Compound & Method & Remark & ΔE_form [eV/atom] \\
\hline
amorphous La62Al20Sn18 oxide & ML-r²SCAN+rVV10 & a learned potential made the glass & -3.26 \\